Properties predicted by machine learning for known or invented materials (not simulated directly)

At the ML-DFT (r2SCAN) level, a neutral germanium vacancy defect in CaMg2Ge (P4/nmm) (Ge-rich) shows a defect formation energy of 2.3 eV. At the ML-DFT (r2SCAN) level, a neutral hafnium vacancy defect in LaHfGa2 (Pnma) (Hf-rich) shows a defect formation energy of 2.5 eV. According to ML-DFT (r2SCAN), a neutral uranium vacancy defect in UPdZn (P-62m) (U-rich) has a defect formation energy of 2.3 eV. At the ML-DFT (r2SCAN) level, a neutral oxygen vacancy defect in Zn2HgGeO4 (Cm) (O-rich) shows a defect formation energy of 3.1 eV. According to ML-DFT (r2SCAN), a neutral oxygen vacancy defect in AgPt3O6 (Cmmm) (O-rich) has a defect formation energy of 2.3 eV. At the ML-DFT (r2SCAN) level, a neutral sulfur vacancy defect in GeZn2S3 (Fdd2) (S-rich) shows a defect formation energy of 3.0 eV. At the ML-DFT (r2SCAN) level, a neutral tellurium vacancy defect in K12SrSc13SbTe25 (P1) (Te-rich) shows a defect formation energy of 3.9 eV. At the ML-r2SCAN+rVV10 level, a neutral In vacancy in Pu2InTe (R-3m) (In-rich) shows a defect formation energy of 1.7 eV. According to ML-DFT (r2SCAN), a neutral cobalt vacancy defect in AlCoPt2 (P4/mmm) (Co-rich) has a defect formation energy of 1.0 eV. According to ML-DFT (r2SCAN), a neutral oxygen vacancy defect in Sr4ON2 (Cmc21) (O-rich) has a defect formation energy of 6.0 eV. At the ML-DFT (r2SCAN) level, a neutral gallium vacancy defect in ordered CaIn0.5Ga0.5 (Fm-3m) (Ga-rich) shows a defect formation energy of 0.9 eV. At the ML-r2SCAN+rVV10 level, a neutral niobium vacancy defect in NbLaSi (Pnma) (Nb-rich) shows a defect formation energy of 1.8 eV.